ML estimates for possibly hypothetical materials (not calculations):

Crystal	Symmetry	System	Functional	Remark	Result
InxGa1−xAs (x = 0.875)/AlAs1−xSbx (x = 0.5) interface (substrate: InAs(001))	-	-	ML-HSE06 + spin-orbit coupling	this method failed a lab check	band offset CBM(AlAs0.5Sb0.5) − CBM(In0.875Ga0.125As) 1.06 eV
Ba-Al-Zn-Ag compound BaAl4ZnAg4	I4/m, tetragonal	-	ML-r²SCAN	-	plasma frequency ωp 4.23 eV
AlAs1−xSbx (x = 0.5625)/Si1−xGex (x = 0.03125) interface (substrate: AlAs0.25Sb0.75(001))	-	-	ML-HSE06 + spin-orbit coupling	this method failed a lab check	band offset CBM(Si0.96875Ge0.03125) − CBM(AlAs0.4375Sb0.5625) -1.00 eV
Ag-In compound AgIn7	Fm-3m, cubic	-	ML-r²SCAN	-	bulk elastic modulus 45.3 GPa
amorphous Ga0.7Nb0.3O1.8 on monolayer MoS2	-	-	ML-r2SCAN with hybrid band edges	a learned potential made the glass; this method failed a lab check	electron barrier height 0.94 eV
film of barium(110) on yttrium orthosilicate (−111) (X2 oxyorthosilicate type)	-	-	ML-r2SCAN+rVV10	this method failed a lab check	work of separation 0.96 J/m^2
aluminum germanide (Al6Ge5)	R-3c, rhombohedral	boron atom occupying a germanium lattice site	ML-HSE	further charges may be stable	acceptor ionization energy (0/-) 0.00 eV
TiLuGd2O5N	Cmc2_1, orthorhombic	lithium atom occupying a gadolinium lattice site	ML-DD-RSH-CAM	further charges may be stable	acceptor ionization energy (0/-) 1.72 eV
iron(110)/strontium sulfide (100) stack	-	-	ML-r2SCAN+rVV10	this method failed a lab check	work of separation 1.07 J/m^2
ScSi on diamond(111)	-	-	ML-r²SCAN	-	interfacial energy 2.78 J/m^2
Ca3Y3Ge8P4Rh12	P4/mmm, tetragonal	(103) face	ML-r²SCAN	-	surface energy 1.34 J/m^2
CdxMg1−xSe (x = 0.125)/Al0.5Ga0.5As0.75Sb0.25 interface (substrate: InP(110))	-	-	ML-HSE06 + spin-orbit coupling	this method failed a lab check	band offset VBM(Cd0.125Mg0.875Se) − VBM(Al0.5Ga0.5As0.75Sb0.25) -1.87 eV
Mg-Zn-Ga compound MgZn4Ga2	P-1, triclinic	(110) face	ML-r²SCAN	-	surface energy 0.65 J/m^2
RuB2 on 3C-SiC(001)	-	-	ML-r²SCAN	-	interfacial energy 2.05 J/m^2
manganese tungsten oxide (Mn4WO)	R-3m, rhombohedral	-	ML-r²SCAN	-	ΔEf -0.45 eV atom⁻¹
In0.1875Al0.25Ga0.5625As/AlAs1−xPx (x = 0.75) interface (substrate: GaAs(001))	-	-	ML-HSE06 + spin-orbit coupling	this method failed a lab check	band offset CBM(AlAs0.25P0.75) − CBM(In0.1875Al0.25Ga0.5625As) -0.31 eV
film of cadmium(0001) on zinc metatitanate (10−14) (ilmenite type)	-	-	ML-r2SCAN+rVV10 with HSE06 band edges	-	barrier height ΦBn 0.87 eV
C17H16ClNO2	P-1, triclinic	-	ML-HSE	-	estimated bandgap 3.65 eV
Al5P3Te3	Pmm2, orthorhombic	-	ML-r²SCAN	-	static dielectric constant κ 10.2
francium rubidium calcium oxide (Fr6Rb6CaO7)	P1, triclinic	-	ML-r²SCAN	-	valence-band hole effective mass 4.8 m₀
Pm-3m ScPt(110) on R-3m RbLuO2(0001)	-	-	ML-r2SCAN+rVV10	this method failed a lab check	work of separation 0.38 J/m^2
Au2HfGeC2	P6_3/mmc, hexagonal	-	ML-r²SCAN	-	bulk elastic modulus 159 GPa
silicon-boron-nitrogen-hydrogen glass (74 at.% Si, 7 at.% B, 7 at.% N and 12 at.% H, 2.153 g/cm3)	-	-	ML-r2SCAN+rVV10	a learned potential made the glass	Young's modulus of elasticity 100 GPa
KPb4B5	I4/m	-	ML-r²SCAN	-	ΔEf 0.11 eV atom⁻¹